# Approximate values from a learned model for possibly hypothetical materials (not simulated directly)

When Rb3BO3 in Fddd (at 300 K) is calculated with ML-DFT (r2SCAN), the median lifetime of the phonons responsible for heat conduction is 2.90 ps. When Li2Sc2Au4Se13 in P-1 (at 300 K) is calculated with ML-DFT (r2SCAN), the median lifetime of the phonons responsible for heat conduction is 11.4 ps. We ran ML-DFT (r2SCAN) on YBi2InO6 in P2_1/c (at 300 K) and found that its median lifetime of the phonons responsible for heat conduction is 12.2 ps. We ran ML-r2SCAN+U on KAlP4O12 in C2/m (at 300 K) and found that its median lifetime of the phonons responsible for heat conduction is 1.04 ps. We ran ML-DFT (r2SCAN) on K2Al2TeS3 in C2 (at 300 K) and found that its median lifetime of the phonons responsible for heat conduction is 2.72 ps. When Na3AsSe3 in P2_13 (at 300 K) is calculated with ML-DFT (r2SCAN), the median lifetime of the phonons responsible for heat conduction is 5.7 ps. We ran ML-DFT (r2SCAN) on Ba2InSbO6 in P21/c (at 300 K) and found that its median lifetime of the phonons responsible for heat conduction is 4.06 ps. When SrIn2Se4 in I422 (at 300 K) is calculated with ML-r2SCAN+rVV10, the median lifetime of the phonons responsible for heat conduction is 10.5 ps.